Q: What does ML-r2SCAN with HSE06 band edges give for a substitutional boron impurity at the germanium site (B(Ge)) in Sr2InGeN [P21/m, monoclinic] (in the growth that favours it most) (remark: further charges may be stable)?
A: The formation energy with Fermi level in mid gap is 3.8 eV.

Q: What does ML-r2SCAN with HSE06 band edges give for a substitutional aluminum impurity at the tin site (Al(Sn)) in hafnium nickel stannide [F-43m, cubic] (in the growth that favours it most) (remark: further charges may be stable)?
A: The formation energy with Fermi level in mid gap is 0.5 eV.

Q: What does ML-r2SCAN+rVV10 with HSE06 band edges give for Al on Ti's site in TiSnO3 [P21/m] (in the growth that favours it most) (remark: further charges may be stable)?
A: The formation energy with Fermi level in mid gap is 0.2 eV.

Q: What does ML-r2SCAN+rVV10 with HSE06 band edges give for a substitutional nickel impurity at the barium site (Ni(Ba)) in Ba2GaAlSe5 [Cmc21, orthorhombic] (in the growth that favours it most) (remark: further charges may be stable)?
A: The formation energy with Fermi level in mid gap is 1.4 eV.

Task: estimate the ML-r2SCAN with HSE06 band edges result for a substitutional thallium impurity at the barium site (Tl(Ba)) in BaLa2Sc2O7 [P42/mnm, tetragonal] (in the growth that favours it most) (remark: further charges may be stable).
Answer: formation energy with Fermi level in mid gap 1.2 eV

Q: What does ML-r2SCAN+rVV10 with HSE06 band edges give for a tellurium-on-arsenic antisite (Te(As)) in AgGa3As2Te2 [P-4m2, tetragonal] (in the growth that favours it most) (remark: further charges may be stable)?
A: The formation energy with Fermi level in mid gap is 0.6 eV.

Task: estimate the ML-r2SCAN with HSE06 band edges result for interstitial H in SrHfN2 [R-3m] (in the growth that favours it most) (remark: further charges may be stable).
Answer: formation energy with Fermi level in mid gap 0.5 eV

Q: What does ML-r2SCAN+rVV10 with HSE06 band edges give for a substitutional praseodymium impurity at the cadmium site (Pr(Cd)) in ordered Mg0.25Cd0.75Te [P-43m, cubic] (in the growth that favours it most) (remark: further charges may be stable)?
A: The formation energy with Fermi level in mid gap is 1.2 eV.

Task: estimate the ML-r2SCAN+rVV10 with HSE06 band edges result for a substitutional tantalum impurity at the tellurium site (Ta(Te)) in cinnabar-type mercuric telluride (in the growth that favours it most) (remark: further charges may be stable).
Answer: formation energy with Fermi level in mid gap 3.4 eV

Task: estimate the ML-r2SCAN with HSE06 band edges result for Ho substituting for Na in sodium pyrosulfate [P-1] (at the chemical potential limit most favorable to the defect) (remark: further charges may be stable).
Answer: formation energy with Fermi level in mid gap 2.4 eV

Q: What does ML-r2SCAN with HSE06 band edges give for fluorine at an interstitial site (F(i)) in ordered Sn0.5Si0.5S2 [I-4, tetragonal] (in the growth that favours it most) (remark: further charges may be stable)?
A: The formation energy with Fermi level in mid gap is 1.2 eV.

Task: estimate the ML-r2SCAN with HSE06 band edges result for a substitutional fluorine impurity at the oxygen site (F(O)) in In4Sn3O12 [P1, triclinic] (in the growth that favours it most) (remark: further charges may be stable).
Answer: formation energy with Fermi level in mid gap -1.7 eV